Predictions of a model fitted to DFT for real and hypothetical materials (not first-principles results).

compound; space group; case; theory; remark; result
V3Ni2Ge4; R3m; -; ML-r2SCAN; -; ρ(300 K) 137 μΩ-cm
BiGa0.75Sc0.25O3/Ba0.5Pb0.5TiO3 interface, strained to KTaO3 (001); -; -; an ML model of a dielectric-dependent hybrid with spin–orbit coupling; this method failed a lab check; conduction band offset (Ba0.5Pb0.5TiO3 relative to BiGa0.75Sc0.25O3) -0.7 eV
Ba5Pa3O12; P-62m, hexagonal; -; ML-HSE06; -; estimated energy gap 0.0 eV
Ba-doped Cu at 850 K; -; -; ML-r2SCAN; -; free energy change per solute atom on segregation from the bulk to grain boundaries -2.3 eV
SrRh4O7; C2/c, monoclinic; diffusion of interstitial strontium, ion charge: 2, path: the easiest; ML-r2SCAN on a learned potential's paths; -; migration energy barrier 1.2 eV
amorphous (Al2O3)0.44(Sc2O3)0.34(Na2O)0.22; -; -; ML-r2SCAN+rVV10; a learned potential made the glass; E-modulus 104 GPa
NaNbO3/LaSc0.75Lu0.25O3 on LSAT(001); -; -; an ML model of a dielectric-dependent hybrid with spin–orbit coupling; this method failed a lab check; conduction band offset (LaSc0.75Lu0.25O3 relative to NaNbO3) 3.1 eV
Sr2Cu2SiNi2O8; P1, triclinic; -; ML-G0W0 with spin-orbit coupling; -; estimated energy gap 2.6 eV
Cr3Ni6IrN3; Fmmm, orthorhombic; -; ML-r2SCAN; -; estimated energy gap 0.0 eV
MgH2(110)/TiO2(101) (P42/mnm) heterojunction; -; -; ML-r2SCAN+rVV10 with HSE06 band edges; -; valence band offset (MgH2 relative to TiO2) 0.4 eV
KBaGaC6; P-3m1; (01-12) surface; ML-r2SCAN+rVV10; -; surface energy per unit area 0.6 J/m²
tellurium trioxide; I-42d, tetragonal; -; ML-HSE06; -; estimated energy gap 2.8 eV
KNbO3/SrGeO3 interface, strained to Ba0.5Pb0.5GeO3 (001); -; -; an ML model of a dielectric-dependent hybrid with spin–orbit coupling; this method failed a lab check; conduction band offset (SrGeO3 relative to KNbO3) -0.6 eV
Y3ThMgFe7; P-42m; Fe and Y on each other's sites, charge: 0; ML-r2SCAN; -; antisite pair formation energy (nearby sites) 2.3 eV
R-3m Bi(01-15) on Cmcm CrB(010); -; -; ML-r2SCAN+rVV10; this method failed a lab check; work of separation 2.4 J/m²
PbHfO3/NaNbO3 interface, strained to AgNbO3 (001); -; -; an ML model of a dielectric-dependent hybrid with spin–orbit coupling; this method failed a lab check; valence band offset (PbHfO3 relative to NaNbO3) 0.9 eV